Rough figures, taken from calculations and perturbed at random

baddeleyite (zirconium(IV) oxide), nitrogen–fluorine defect pair (N_O–F_i)
functional: approximate HSE06
remark: N_O–F_i(+6) can rearrange into a lower defect; the host may rearrange around N_O–F_i(+6); N_O–F_i(+6) may not be converged; N_O–F_i(+4) can rearrange into a lower defect; the host may rearrange around N_O–F_i(+4); N_O–F_i can rearrange into a lower defect
E(6+/4+) - E_VBM: 0.73 eV

CaF2 (Fm-3m), K migration by the interstitial mechanism, fluorite-type, charge +1
functional: approximate HSE06
migration barrier in all three dimensions: 2.51 eV

low quartz (silicon(IV) oxide), arsenic–nitrogen defect pair (As_Si–N_O)
functional: approximate HSE06
remark: the host may rearrange around As_Si–N_O(-2)
E_bind for E_F at the CBM (isolated defects minus complex): -0.39 eV

HfSiO4 (I41/amd), F on O's site next to interstitial H
functional: approximate HSE06
remark: the host may rearrange around F_O–H_i(-2)
E(0/2-) - E_VBM: 6.26 eV

wurtzite aluminium nitride, gallium–silicon defect pair (Ga_Al–Si_Al)
functional: approximate HSE06
E_bind for neutral defects (isolated defects minus complex): -0.11 eV

HfO2 (hafnium(IV) oxide) (Pca21), hafnium–oxygen divacancy (Vac_Hf–Vac_O)
functional: approximate HSE06
remark: v_Hf(-4) may not be converged; v_Hf can rearrange into a lower defect
E_bind for (Vac_Hf-Vac_O) (q = -2) formed from Vac_Hf (q = -4) + Vac_O (q = +2) (isolated defects minus complex): 2.92 eV

α-Al2O3 (R-3c), Ca on Al's site next to a vacancy of O
functional: approximate HSE06
E_bind for neutral defects (isolated defects minus complex): 4.12 eV

Si2N2O (disilicon dinitride oxide) (Cmc21), fluorine–phosphorus defect pair (F_O–P_Si)
functional: approximate HSE06
E(1+/0) - E_VBM: 1.89 eV